* cadmium(II) chromate (CdCrO4) in Cmcm: ML-r2SCAN, quasi-harmonic to first order α_V/3 at 300 K (r2SCAN) 8 10⁻⁶/K
* CaSiS3 in P21/c: ML-r2SCAN+rVV10 effective hole mass 2.4 m₀
* BaCd3S4 in P2/c, (010) surface, from the bulk band edges: ML-HSE06 ionization potential (IP) 5.8 eV
* glassy Y32.2Zr4.5K4.1O59.3: ML-r2SCAN with HSE06's shift (remark: a learned potential made the glass; this method failed a lab check) predicted band gap energy by the Tauc method 5.2 eV
* Mg14ZrV in Amm2: ML-r²SCAN heat of formation 0.1 eV/atom
* In2VHf in P4/mmm: ML-r²SCAN ħω_p 3.1 eV
* CuBeHf4Ca23O33 in Pc: ML-r²SCAN electron band mass 17 m₀
* ZnCdGeSe4 in I-4, antisite Zn on the Cd sublattice (ZnCd): ML-HSE06 (remark: further charges may be stable) acceptor ionization energy (0/-) 2.4 eV